Machine-learning estimates, not calculations

## Hf$_5$Al$_3$N(10$\bar{1}$0)/Ge$_3$N$_4$(10$\bar{1}$0)
surrogate r²SCAN+rVV10 results
remark: this method failed a lab check: work of separation
work of separation: 3.65 J/m2

## YbIn(100)/Pt$_3$Si(10$\bar{1}$)
surrogate r²SCAN+rVV10 results
work of separation: 3.33 J/m2

## Si$_3$Ge(110) [diamond structure (100)]/Ca$_3$WO$_6$(010)
surrogate r²SCAN+rVV10 results
work of separation: 1.55 J/m2

## R-3m KLaTe2(10-14) on P2/c ZnWO4(010)
surrogate r²SCAN+rVV10 results
work of separation: 0.89 J/m2

## Ag$_2$F(10$\bar{1}$0)/orthorhombic CsPbBr$_3$(010)
surrogate r²SCAN+rVV10 results
remark: this method failed a lab check: work of separation
work of separation: 0.88 J/m2

## β-W(100)/ZnGeAs$_2$(100)
surrogate r²SCAN+rVV10 results
remark: this method failed a lab check: work of separation
work of separation: 3.15 J/m2

## Pm-3m TmIn3(111) on P-3m1 AgScSe2(10-10)
surrogate r²SCAN+rVV10 results
remark: this method failed a lab check: work of separation
work of separation: 1.14 J/m2

## ZrMo$_2$(111)/NdCd(111)
surrogate r²SCAN+rVV10 results
work of separation: 3.93 J/m2

## TaO$_2$(100)/RbI(110)
surrogate r²SCAN+rVV10 results
remark: this method failed a lab check: work of separation
work of separation: 0.47 J/m2

## V$_3$B$_2$(201)/NbFeSb(110)
surrogate r²SCAN+rVV10 results
remark: this method failed a lab check: work of separation
work of separation: 4.22 J/m2

## Fm-3m ZrC(100) on Cmcm HfSi2(010)
surrogate r²SCAN+rVV10 results
work of separation: 2.83 J/m2

## B$_{13}$C$_2$(0001)/SiS$_2$(100)
surrogate r²SCAN+rVV10 results
remark: this method failed a lab check: work of separation
work of separation: 1.17 J/m2

## Mg(10$\bar{1}$0)/SrMg$_2$N$_2$(0001)
surrogate r²SCAN+rVV10 results
remark: this method failed a lab check: work of separation
work of separation: 0.94 J/m2

## PrMg(100)/TaC(100)
surrogate r²SCAN+rVV10 results
work of separation: 2.16 J/m2

## Ca-ended orthorhombic perovskite-type CaTiO$_3$(010) with an Ir(001) overlayer
surrogate r²SCAN+rVV10 results
remark: this method failed a lab check: a work of adhesion's change between two substrates
work of separation: 1.82 J/m2

## Pt(111)/Ta$_2$C(0001)
surrogate r²SCAN+rVV10 results
work of separation: 6.17 J/m2